Read every value below as a machine-learned estimate of what the stated method would give, not as a calculation or measurement. Some random noise has been added.

We report the surrogate HSE06 interstitial detachment energy (cost of moving the added interstitial far from the cluster, all species neutral) for a complex of one vacancy and three Te on adjoining lattice sites in silicon with an interstitial Co atom attached as 1.65 eV.
Next is a vacancy on the Si sublattice directly beside Cu at a site normally held by Ge in SiGe, where surrogate HSE06 puts the defect-pair binding energy (all species neutral, positive for attraction) at about 1.0 eV.
For an interface between amorphous Sc0.9Hf0.1O1.55 and Si(001) containing substitutional Zn on the Si site (remark: an idealized interface; a learned potential made the glass), we find the surrogate r2SCAN interfacial segregation energy (energy at the preferred interface site, taking the semiconductor interior as zero) to be about 0.1 eV.
The surrogate r2SCAN functional places the separation energy per unit area (after relaxation, impurity kept on the side that minimizes the energy) for Ir(111) on Al-ended 312 MAX-type Ti3AlC2(0001) with 7.0e14 H atoms per square centimetre between them (remark: not checked against measurements) at 3.3 J/m².
For reference, the surrogate r2SCAN segregation energy (minimum dopant energy over interface sites minus its energy within the semiconductor) for O at an interstitial site at the plane of contact between YPb2 and Si(001) (remark: an idealized interface) is -1.3 eV.
Checked the surrogate HSE06 capture energy (drop in energy on adding one neutral interstitial to the neutral cluster) for interstitial Ru trapped by a vacant site bordered by four Te in substitutional positions in silicon and got 0.70 eV.
For the work of separation (relaxed separated slabs minus the joined interface, per unit area, with the impurity on its preferred side) of a layer of Sr(001) on a substrate of orthorhombic perovskite-type LaScO3(100) with C impurities at 2.9e14 cm⁻² sandwiched between them (remark: this method failed a lab check: a work of adhesion's change between two substrates), surrogate r2SCAN+rVV10 yields 0.79 J/m2.
Method: surrogate HSE06; property: incremental interstitial binding energy; structure: the Nb interstitial added to the Mg3V cluster in Si (Fd-3m) (remark: all defects neutral); value: about 1.94 eV.
For the Co(0001)/sinoite-type Si2N2O(110) stack with 0.67 ML of Cl between the layers (remark: not checked against measurements), surrogate r2SCAN gives the relaxed work of separation (cost per unit area of detaching the film, with the impurity on the more favourable face) as 0.9 J/m2.
In the surrogate HSE06 description of Be occupying one Zn site next to Re occupying one Zn site in ZnTe (F-43m), the defect-pair binding energy (all species neutral, positive for attraction) is about 0.6 eV.
[surrogate HSE06] The pair dissociation energy (energy needed to split the neutral pair into isolated neutral defects) for one Ni atom adsorbed on the sheet in the first coordination shell of Mg at a site normally held by W in monolayer WSe2 is about 1.8 eV.
